{"compound": "CsMgAsO₄·6H₂O", "space_group": "P6₃mc", "method": "ML-r²SCAN+rVV10", "electron effective mass m* [m0]": 0.51}
{"compound": "Ni(111)/Y₂Si₂O₇(110) (thortveitite structure) interface", "method": "ML-r²SCAN+rVV10 with HSE06 band edges", "barrier height ΦBn [eV]": 2.59}
{"compound": "amorphous P39Ga9Te52", "method": "ML-r²SCAN+rVV10", "remark": "a learned potential made the glass", "gravimetric density [g cm⁻³]": 4.80}
{"compound": "Y₆C₂P₃Se", "space_group": "C2/m", "method": "ML-r2SCAN", "shear modulus G [GPa]": 60}
{"compound": "V₃Hf₃C₂N₂", "space_group": "Immm", "method": "ML-r²SCAN, quasi-harmonic to first order", "mean linear thermal expansion coefficient at 300 K from r2SCAN [ppm/K]": 5.8}
{"compound": "CuGa₂ deposited on InAlAs₂(110)", "method": "ML-r2SCAN", "interfacial energy γ [J/m²]": 0.65}
{"compound": "ZrNi deposited on Si(110)", "method": "ML-r2SCAN", "interfacial energy γ [J/m²]": -0.32}
{"compound": "Ir(111)/1L ZrS₂ junction", "method": "ML-r²SCAN+rVV10", "unrelaxed work of adhesion [J/m²]": 1.67}
{"compound": "PdCo₂V", "space_group": "Amm2", "method": "ML-r2SCAN", "shear modulus G [GPa]": 93}
{"compound": "Co₄Ge₃Si₂₀", "space_group": "Pm-3n", "method": "ML-r2SCAN", "shear modulus G [GPa]": 59}
{"compound": "Bi2S3", "space_group": "I432", "system": "at 300 K", "method": "ML-r2SCAN", "phonon thermal conductivity of the isotopically pure crystal [W m-1 K-1]": 1.12}
{"compound": "BaAc17Sc6O36", "space_group": "P1", "method": "ML-r2SCAN", "estimated energy band gap [eV]": 0.00}
{"compound": "Mg4Sb2O", "space_group": "I4/mmm", "system": "(001) surface", "method": "ML-r2SCAN", "ionization potential (IP) [eV]": 4.25}
{"compound": "IrTa5Te12", "space_group": "P21/m", "method": "ML-r²SCAN+rVV10", "estimated energy band gap [eV]": 0.00}
{"compound": "La2Zr3Co4", "space_group": "P21/c", "system": "(100) surface", "method": "ML-r2SCAN", "work function Φ [eV]": 2.89}
{"compound": "Po₂S₃", "space_group": "P1", "method": "ML-r²SCAN+rVV10", "estimated energy band gap [eV]": 0.39}